# Predictions of a model fitted to DFT for materials that may not exist (not calculations)

Crystal  Symmetry  System  Method  Remark  Donor level (+/0) above Ev [eV]
Ni2MnO3  P-3m1  O on Mn's site  ML-r²SCAN with HSE06 band edges  further charges may be stable  0.8